Neural-network predictions for possibly hypothetical materials (not calculations):

In2GeO2N2 (Imma), neutral Ge vacancy, Ge-rich / ML-r²SCAN / change of net moment 0.00 μB
monoclinic Pd2Rb10Ce2F10N2 (C2/c), neutral missing palladium atom, μ_Pd at the Pd-rich limit / ML-r²SCAN+rVV10 / change of net moment 0.13 μB
monoclinic FeNbO4 (iron orthoniobate) (C2/m), neutral missing iron atom, μ_Fe at the Fe-rich limit / ML-r²SCAN+U / change of net moment 2.70 μB
monoclinic LiInS2 (lithium indium sulfide) (C2/m), neutral missing sulfur atom, μ_S at the S-rich limit / ML-r²SCAN / change of net moment 0.00 μB
Ba3SrNb2O9 (P-3m1), neutral Ba vacancy, Ba-rich / ML-r²SCAN / change of net moment 0.04 μB
Hf2Au (I4/mmm), neutral Au vacancy, Au-rich / ML-r²SCAN / change of net moment 0.00 μB
tetragonal SrGaAlSe4 (strontium gallium aluminum selenide) (P4/nbm), neutral missing selenium atom, μ_Se at the Se-rich limit / ML-r²SCAN+rVV10 / change of net moment 0.00 μB
tetragonal CoIr3Si8 (cobalt iridium silicide) (P4/m), neutral missing cobalt atom, μ_Co at the Co-rich limit / ML-r²SCAN / change of net moment 0.00 μB
tetragonal Fe5GeSi (P4/mmm), neutral missing iron atom, μ_Fe at the Fe-rich limit / ML-r²SCAN / change of net moment -2.22 μB
MoCu3 (Pm-3m), neutral Mo vacancy, Mo-rich / ML-r²SCAN / change of net moment -0.01 μB
tetragonal Fe2Si2SnGe (I4mm), neutral missing tin atom, μ_Sn at the Sn-rich limit / ML-r²SCAN / change of net moment 0.00 μB
monoclinic intermetallic PdGa13 (C2/m), neutral missing gallium atom, μ_Ga at the Ga-rich limit / ML-r²SCAN / change of net moment 0.00 μB
tetragonal Pd3Te (palladium telluride) (P4_2/n), neutral missing tellurium atom, μ_Te at the Te-rich limit / ML-r²SCAN / change of net moment 0.00 μB
tetragonal YbCr2Si2 (ytterbium chromium silicide) (I4/mmm), neutral missing silicon atom, μ_Si at the Si-rich limit / ML-r²SCAN / change of net moment 0.21 μB
tetragonal SrAg2F8 (strontium silver fluoride) (I422), neutral missing silver atom, μ_Ag at the Ag-rich limit / ML-r²SCAN / change of net moment 1.05 μB
rhombohedral intermetallic LaAu3 (R-3m), neutral missing gold atom, μ_Au at the Au-rich limit / ML-r²SCAN / change of net moment 0.00 μB
hexagonal intermetallic WNi3 (P6_3/mmc), neutral missing nickel atom, μ_Ni at the Ni-rich limit / ML-r²SCAN / change of net moment 0.00 μB
orthorhombic intermetallic Ba2Sr2Ca4Mo (Pca2_1), neutral missing molybdenum atom, μ_Mo at the Mo-rich limit / ML-r²SCAN / change of net moment 0.48 μB
Sr2La2MgRuO8 (P-1), neutral Ru vacancy, Ru-rich / ML-r²SCAN / change of net moment 2.27 μB
Ti3In20B6 (Fm-3m), neutral Ti vacancy, Ti-rich / ML-r²SCAN / change of net moment 0.01 μB
TaMo7 (P4/mmm), neutral Mo vacancy, Mo-rich / ML-r²SCAN / change of net moment 0.00 μB
hexagonal Ca2NiGe3 (calcium nickel germanide) (P6/mmm), neutral missing germanium atom, μ_Ge at the Ge-rich limit / ML-r²SCAN / change of net moment 0.00 μB
trigonal Sr3Sb4Mo8O24 (P31m), neutral missing molybdenum atom, μ_Mo at the Mo-rich limit / ML-r²SCAN+U / change of net moment 0.49 μB
orthorhombic RhPO4 (rhodium(III) phosphate) (Cmcm), neutral missing oxygen atom, μ_O at the O-rich limit / ML-r²SCAN+U / change of net moment 0.00 μB